Calculated results with some random noise added

When Cl substituting for O paired with N substituting for O in baddeleyite (zirconium(IV) oxide) is calculated with approximate HSE06 hybrid DFT (remark: Cl_O–N_O(+6) may not be converged; the host may rearrange around Cl_O(+3)), the binding energy (positive if they attract) (Fermi level at the host's own trapped hole's level) is -1.04 eV.

We ran approximate HSE06 hybrid DFT on Y substituting for Hf paired with an O vacancy defect in monoclinic hafnium(IV) oxide and found that its binding energy (positive if they attract) (Y_Hf(-1) + v_O(+1) → Y_Hf–v_O(0)) is 0.5 eV.